# Estimates from a network trained on simulations for real and hypothetical materials

| formula | space group | theory | ρ0λ product [×10⁻¹⁶ Ω m²] |
|---|---|---|---|
| ZrPtIn | P-62m | ML-r²SCAN | 34.4 |
| tetragonal Mg2ZnAl | P4mm, no. 99 | ML-r²SCAN | 8.3 |
| tetragonal Mg2ZrRh4Ge | P4/mmm, no. 123 | ML-r²SCAN | 22.4 |
| hexagonal PdPtTh3Sn2 | P63/mmc, no. 194 | ML-r²SCAN | 33.6 |
| tetragonal Sr4Mn5In8Ga8Ag6 | P-4m2, no. 115 | ML-r²SCAN | 33.4 |
| tetragonal CrNi9Al2 | P4/mmm, no. 123 | ML-r²SCAN | 17.3 |
| tetragonal Au8Ag | I4/mmm, no. 139 | ML-r²SCAN | 9.8 |
| orthorhombic NiSb3 | Pnma, no. 62 | ML-r²SCAN | 17.9 |